Estimates, from a fitted model

For each compound: ML-estimated bandgap [eV]; ML-estimated Young modulus [GPa]; ML-estimated thermal conductivity [W/mK]; ML-estimated Debye temperature [K]; ML-estimated static dielectric constant
BaNdBi2S6 is 1.10 64 0.56 227 45.5
Ba3InSe3.4Te0.6Cl is 2.62 47.9 0.62 186 12.6
BaBi1.8Sb0.2Mo4O16 [C2/c, No. 15] is 2.90 71 1.31 280 20.6
Rb2NaVCl6 is 2.60 27.7 1.00 207 6.4
CGe6H4O15 is 5.18 77 3.19 410 7.3
KCd4In5S12 is 2.32 50 1.69 221 13.3
Ba4Ga2Te2S5 is 2.35 54 0.83 214 12.1
Ga4AgBiSe8 is 1.58 50.1 0.75 207 15.1
La0.99Pr0.01FeO3 is 2.13 205 5.5 467 30.8
Fe0.83Co0.17NbO4 is 1.91 193 2.99 534 27.4
Cs2MnSe2O8 is 3.61 36.0 1.21 231 7.4
Zr0.9Hf0.1TaN3 is 1.60 346 4.99 532 92
ZnIn2Se3.4Te0.6 is 1.73 48.9 1.88 201 10.5
Rb3Ga0.98Al0.02O3 is 3.85 39.5 1.14 231 8.7
Hg2.1Cd0.9AsS4Cl is 2.45 40.6 0.474 176 19.2
Nb3F8 is 1.35 81 2.80 342 8.2
WSe0.37S1.63 is 1.99 100 55 251 11.4
NaZnN is 1.43 128 7.1 461 13.2
Sr0.171Pb0.829S is 1.17 71 0.85 209 88
Rb6Eu6Si2Ge3O19 is 2.51 78 1.96 298 9.7
CuAl0.26Ga0.74Te2 is 1.44 64 3.90 227 11.3
MnAsSe3 is 1.58 43.9 3.41 195 14.5
Cs2.85Rb0.15Nb2AsSe11 is 1.41 23.4 0.55 149 10.6
Ga3BTeO9 is 4.13 146 4.26 470 9.1
Ba2.36Sm0.33Sn0.67Al2.64Se8 [Pnma] is 2.36 42.2 0.61 204 10.6
Ca2BaN2 is 2.06 77 2.31 316 25.2
K2Rb2Ba3S5 is 3.42 35.1 1.06 206 10.1
GaP0.83As0.17 is 2.13 133 25.1 420 11.4
Na2Si1.8Ge0.2Zn3S8 is 3.63 48.5 1.53 293 8.3
SrHfP2S8 is 2.61 40.0 1.07 242 11.0
LaSiAgPt2Se6 is 1.28 59 0.72 195 15.4
Ta2.1LaSr2V0.9O11 is 3.24 147 1.40 392 29.1